Estimated by a model fitted to DFT

{"formula": "monoclinic ZrO2", "sg": "P21/c", "case": "Si on O's site next to interstitial Cr", "xc": "ML-estimated HSE06 hybrid DFT", "remark": "shallow levels aren't counted", "transition level below conduction band (+8/+7) [eV]": 3.29}